Surrogate-model predictions

{"formula": "low quartz (SiO2)", "case": "nearest-neighbor Ag_Si–C_O pair", "xc": "ML-estimated DFT-HSE06", "E_bind for neutral defects (energy released on pairing) [eV]": 6.37}
{"formula": "zincblende GaAs", "case": "nearest-neighbor S_As–Li_i pair", "xc": "surrogate DFT-HSE06", "E_bind for S_As^• + Li_i^• + 2 e⁻ → (S_As–Li_i)^× (energy released on pairing) [eV]": -0.03}
{"formula": "hexagonal BN", "case": "nearest-neighbor Sr_B–V_N pair", "xc": "ML-estimated DFT-HSE06", "E_bind for Sr_B′ + V_N^× → (Sr_B–V_N)′ (energy released on pairing) [eV]": 4.8}
{"formula": "ferroelectric orthorhombic HfO2", "case": "nearest-neighbor F_O–Se_O pair", "xc": "ML-predicted DFT-HSE06", "E_bind for F_O^• + Se_O^•• → (F_O–Se_O)^••• (energy released on pairing) [eV]": -0.07}
{"formula": "β-Ga2O3", "case": "complex formed by Sb replacing Ga and a vanadium interstitial defect", "xc": "ML-predicted DFT-HSE06", "E_bind for Fermi level at the host's own trapped hole's level (energy released on pairing) [eV]": -1.73}
{"formula": "cubic In2O3", "case": "nearest-neighbor Ge_In–S_O pair", "xc": "surrogate DFT-HSE06", "E_bind for Fermi level in the middle of the gap (energy released on pairing) [eV]": -0.08}
{"formula": "rhombohedral perovskite LaAlO3", "case": "nearest-neighbor Sc_La–Li_i pair", "xc": "estimated DFT-HSE06", "E_bind for neutral defects (energy released on pairing) [eV]": 0.35}
{"formula": "corundum (Al2O3)", "case": "nearest-neighbor C_Al–Fe_Al pair", "xc": "ML-DFT-HSE06", "E_bind for C_Al^•• + Fe_Al^• → (C_Al–Fe_Al)^••• (energy released on pairing) [eV]": 0.14}
{"formula": "diamond cubic Si", "sg": "#227", "case": "complex formed by a substitutional Pd dopant and a vanadium interstitial defect", "xc": "estimated DFT-HSE06", "E_bind for Pd_Si^× + vanadium_i^• → (Pd_Si–vanadium_i)^• (energy released on pairing) [eV]": 1.26}
{"formula": "4H-SiC", "case": "nearest-neighbor Cl_i–N_i pair", "xc": "ML-DFT-HSE06", "E_bind for Fermi level in the middle of the gap (energy released on pairing) [eV]": 1.75}
{"formula": "wurtzite ZnO", "sg": "P63mc", "case": "Al on Zn's site next to Y on Zn's site", "xc": "ML-predicted DFT-HSE06", "E_bind for Fermi level at the conduction band minimum (energy released on pairing) [eV]": -0.42}
{"formula": "wurtzite GaN", "case": "nearest-neighbor B_Ga–Si_N pair", "xc": "ML-predicted DFT-HSE06", "E_bind for B_Ga^× + Si_N^• → (B_Ga–Si_N)^• (energy released on pairing) [eV]": 1.4}
{"formula": "monoclinic ZrO2", "case": "nearest-neighbor Ni_i–O_i pair", "xc": "ML-predicted DFT-HSE06", "E_bind for Ni_i^•• + O_i′′ → (Ni_i–O_i)^× (energy released on pairing) [eV]": 1.4}
{"formula": "InGaZnO4", "sg": "#10", "case": "nearest-neighbor Ag_In–Mg_In pair, ordered alloy", "xc": "ML-DFT-HSE06", "E_bind for Ag_In^× + Mg_In′ → (Ag_In–Mg_In)′ (energy released on pairing) [eV]": 0.23}
{"formula": "wurtzite AlN", "sg": "#186", "case": "nearest-neighbor C_N–C_i pair", "xc": "ML-estimated DFT-HSE06", "E_bind for C_N′ + C_i^• → (C_N–C_i)^× (energy released on pairing) [eV]": 2.34}
{"formula": "Si2N2O", "sg": "#36", "case": "nearest-neighbor Mn_Si–O_N pair", "xc": "ML-predicted DFT-HSE06", "E_bind for Mn_Si′′ + O_N′ → (Mn_Si–O_N)′′′ (energy released on pairing) [eV]": -0.06}
{"formula": "C", "sg": "#227", "case": "nearest-neighbor Si_C–Cu_i pair", "xc": "estimated DFT-HSE06", "E_bind for neutral defects (energy released on pairing) [eV]": 0.18}
{"formula": "zincblende Si0.5Ge0.5", "case": "nearest-neighbor Ag_Si–Sb_Si pair, ordered alloy", "xc": "estimated DFT-HSE06", "E_bind for Ag_Si′′ + Sb_Si^• → (Ag_Si–Sb_Si)′ (energy released on pairing) [eV]": 0.52}
{"formula": "ordered Hf0.5Zr0.5O2", "sg": "#7", "case": "nearest-neighbor Fe_Hf–Si_Hf pair, ordered alloy", "xc": "estimated DFT-HSE06", "E_bind for neutral defects (energy released on pairing) [eV]": 0.41}